Machine-learning estimates, not calculations

Task: estimate the estimated hybrid DFT (HSE06) result for a Na interstitial defect adjacent to a Co interstitial defect ($\mathrm{Na_{i}}$–$\mathrm{Co_{i}}$) in diamond cubic silicon in #227.
Answer: binding energy (positive if they attract) (Co_i(0) + Na_i(+1) → Co_i–Na_i(+1)) 0.11 eV

Q: What does surrogate hybrid DFT (HSE06) give for Cu on Hf's site next to Ta on Hf's site in monoclinic HfO2 in P21/c (remark: shallow levels aren't counted)?
A: The transition level above valence band (-2/-3) is 5.25 eV.

Q: What does surrogate hybrid DFT (HSE06) give for N on C's site next to interstitial Mn in 4H-SiC in P63mc?
A: The binding energy (positive if they attract) (N_C(+1) + Mn_i(0) → N_C–Mn_i(+1)) is 0.31 eV.

Q: What does ML-predicted hybrid DFT (HSE06) give for Zn at a substitutional site adjacent to S at a substitutional site (ZnGe–SGe) in diamond-cubic germanium?
A: The binding energy (positive if they attract) (S_Ge(+2) + Zn_Ge(-2) → S_Ge–Zn_Ge(0)) is 1.73 eV.

Q: What does ML-estimated hybrid DFT (HSE06) give for Li incorporated on the Mo sublattice adjacent to B incorporated on the Mo sublattice (LiMo–BMo) in 2H-molybdenum disulphide in #194?
A: The binding energy (positive if they attract) (B_Mo(-1) + Li_Mo(-1) → B_Mo–Li_Mo(-2)) is 0.82 eV.

Q: What does ML-estimated hybrid DFT (HSE06) give for an O self-interstitial adjacent to P incorporated on the Ti sublattice ($\mathrm{O_{i}}$–$\mathrm{P_{Ti}}$) in rutile (titanium dioxide)?
A: The binding energy (positive if they attract) (P_Ti(+1) + O_i(0) → P_Ti–O_i(+1)) is 0.29 eV.

Task: estimate the ML-estimated hybrid DFT (HSE06) result for Cd on Ge's site next to Sc on Ge's site in rutile GeO2 in P42/mnm (remark: shallow levels aren't counted).
Answer: transition level above valence band (-1/-2) 1.38 eV

Task: estimate the estimated hybrid DFT (HSE06) result for Y incorporated on the Hf sublattice adjacent to Se incorporated on the O sublattice (YHf–SeO) in ordered Hf$_{0.5}$Zr$_{0.5}$O$_2$ in #7 (ordered alloy) (remark: shallow levels aren't counted).
Answer: transition level below conduction band (+5/+3) 4.66 eV

Task: estimate the ML-predicted hybrid DFT (HSE06) result for a N vacancy defect adjacent to Na incorporated on the Ga sublattice (VN–NaGa) in hexagonal gallium nitride.
Answer: binding energy (positive if they attract) (Na_Ga(-2) + v_N(+1) → Na_Ga–v_N(-1)) 2.09 eV

Q: What does ML-hybrid DFT (HSE06) give for Sc incorporated on the In sublattice adjacent to Ca incorporated on the In sublattice (ScIn–CaIn) in cubic indium(III) oxide?
A: The binding energy (positive if they attract) (Ca_In(0) + Sc_In(0) → Ca_In–Sc_In(0)) is 0.34 eV.

Q: What does ML-hybrid DFT (HSE06) give for Ge incorporated on the Al sublattice adjacent to As incorporated on the Al sublattice (GeAl–AsAl) in alpha-aluminum oxide?
A: The binding energy (positive if they attract) (As_Al(+1) + Ge_Al(+1) → As_Al–Ge_Al(+2)) is -0.33 eV.

Task: estimate the ML-DFT (r2SCAN) result for Cd migration by the vacancy mechanism in BN in F-43m (zinc-blende, on B's site, paired with a vacancy of B, charge -4).
Answer: migration barrier 3.38 eV

Q: What does ML-estimated DFT (r2SCAN) give for Ni migration by the interstitial mechanism in La2O3 in P-3m1 (hexagonal, charge +1)?
A: The migration barrier is 0.66 eV.

Task: estimate the estimated hybrid DFT (HSE06) result for W incorporated on the Sn sublattice adjacent to In incorporated on the Sn sublattice (WSn–InSn) in alpha-tin monoxide.
Answer: binding energy (positive if they attract) (In_Sn(-1) + W_Sn(+2) → In_Sn–W_Sn(+1)) 0.47 eV

Q: What does ML-predicted hybrid DFT (HSE06) give for a C interstitial defect adjacent to La incorporated on the Sn sublattice ($\mathrm{C_{i}}$–$\mathrm{La_{Sn}}$) in cassiterite (tin dioxide)?
A: The binding energy (positive if they attract) (La_Sn(-1) + C_i(+4) → La_Sn–C_i(+3)) is 2.46 eV.

Task: estimate the ML-predicted DFT (r2SCAN) result for vacancy-assisted diffusion of substitutional As on O sites in bixbyite yttria in #206 (q=-1).
Answer: migration barrier 3.01 eV

Q: What does surrogate DFT (r2SCAN) give for interstitial W ($\mathrm{W_{i}}$) diffusion in zincblende cadmium telluride in #216 (q=+2)?
A: The migration barrier is 1.03 eV.

Task: estimate the ML-estimated hybrid DFT (HSE06) result for Cu on B's site next to Ni on B's site in zinc-blende BAs (remark: shallow levels aren't counted).
Answer: transition level above valence band (-2/-3) 1.7 eV

Task: estimate the ML-hybrid DFT (HSE06) result for Ta incorporated on the Zn sublattice adjacent to As incorporated on the Zn sublattice (TaZn–AsZn) in wurtzite zinc oxide (remark: shallow levels aren't counted).
Answer: transition level below conduction band (+4/+3) 1.32 eV

Task: estimate the ML-hybrid DFT (HSE06) result for a Si self-interstitial adjacent to vanadium incorporated on the Si sublattice in zincblende Si$_{0.5}$Ge$_{0.5}$ (ordered alloy).
Answer: binding energy (positive if they attract) (between neutral defects) 1.13 eV

Task: estimate the ML-estimated hybrid DFT (HSE06) result for a N vacancy defect adjacent to Fe incorporated on the Al sublattice (VN–FeAl) in wurtzite aluminum nitride (remark: shallow levels aren't counted).
Answer: transition level above valence band (+3/+2) 0.39 eV

Task: estimate the ML-DFT (r2SCAN) result for interstitial Au ($\mathrm{Au_{i}}$) diffusion in bulk 2H-tungsten diselenide in #194 (q=-1).
Answer: migration barrier 1.29 eV

Task: estimate the ML-predicted hybrid DFT (HSE06) result for Cd incorporated on the Ca sublattice adjacent to Cd incorporated on the Ca sublattice (CdCa–CdCa) in fluorite calcium fluoride (remark: shallow levels aren't counted).
Answer: transition level above valence band (+1/0) 1.32 eV

Q: What does ML-DFT (r2SCAN) give for interstitial P ($\mathrm{P_{i}}$) diffusion in β-silicon nitride in #176 (q=0)?
A: The migration barrier is 0.62 eV.

Q: What does ML-predicted hybrid DFT (HSE06) give for a N interstitial defect adjacent to Si incorporated on the Ga sublattice ($\mathrm{N_{i}}$–$\mathrm{Si_{Ga}}$) in CuAu-type In$_{0.5}$Ga$_{0.5}$As (ordered alloy)?
A: The binding energy (positive if they attract) (Si_Ga(+1) + N_i(-1) → Si_Ga–N_i(0)) is 0.95 eV.

Q: What does surrogate hybrid DFT (HSE06) give for a Ga vacancy defect adjacent to W incorporated on the Ga sublattice (VGa–WGa) in monoclinic gallium(III) oxide (remark: shallow levels aren't counted)?
A: The transition level above valence band (0/-1) is 2.74 eV.

Q: What does ML-estimated hybrid DFT (HSE06) give for interstitial Mo ($\mathrm{Mo_{i}}$) diffusion in cuprite copper(I) oxide in #224 (q=+1)?
A: The migration barrier is 1.03 eV.

Task: estimate the ML-predicted hybrid DFT (HSE06) result for W incorporated on the Zr sublattice adjacent to Mg incorporated on the Zr sublattice (WZr–MgZr) in baddeleyite (zirconium dioxide).
Answer: binding energy (positive if they attract) (Mg_Zr(-2) + W_Zr(+1) → Mg_Zr–W_Zr(-1)) 0.61 eV

Q: What does ML-hybrid DFT (HSE06) give for F on O's site next to interstitial Mn in cubic Sc2O3 in Ia-3?
A: The binding energy (positive if they attract) (F_O(+1) + Mn_i(+2) → F_O–Mn_i(+3)) is -0.49 eV.

Task: estimate the estimated DFT (r2SCAN) result for vacancy-assisted diffusion of substitutional Pd on Zr sites in rocksalt zirconium nitride in #225.
Answer: migration barrier 3.11 eV

Task: estimate the ML-hybrid DFT (HSE06) result for Mo incorporated on the Si sublattice adjacent to Al incorporated on the Zr sublattice (MoSi–AlZr) in zircon (ZrSiO$_4$).
Answer: binding energy (positive if they attract) (between neutral defects) 3.84 eV

Q: What does estimated hybrid DFT (HSE06) give for Cd incorporated on the In sublattice adjacent to Ba incorporated on the In sublattice (CdIn–BaIn) in ZB indium phosphide?
A: The binding energy (positive if they attract) (between neutral defects) is 0.7 eV.